* Co₃Ni₄ (I4/mmm): ML-r²SCAN absorptive part of the interband relative permittivity at 1.25 eV 29.3
* AgGe₃Pd₂Pt₄ (P-4m2): ML-r²SCAN absorptive part of the interband relative permittivity at 1.25 eV 25.7
* Ba₂Pd₂Te (Immm): ML-r²SCAN absorptive part of the interband relative permittivity at 1.25 eV 8.0
* Ag₃La₂MgSn₄ (P-4m2): ML-r²SCAN absorptive part of the interband relative permittivity at 1.25 eV 22.0
* Sr16Ca2Ce12In15 (C2/c): ML-r²SCAN absorptive part of the interband relative permittivity at 1.25 eV 27.0
* AlB₃CdTi₃ (P-3m1): ML-r²SCAN absorptive part of the interband relative permittivity at 1.25 eV 26.6
* C₂MoTi₂ (C2/m): ML-r²SCAN absorptive part of the interband relative permittivity at 1.25 eV 27.2
* PdAuGa2 (I422): ML-r²SCAN absorptive part of the interband relative permittivity at 1.25 eV 31.1